Rough figures, taken from calculations and perturbed at random

With approximate HSE06, we obtain for P on Si's site in β-Si3N4 in P63/m a +1/-1 level relative to the VBM of 4.44 eV.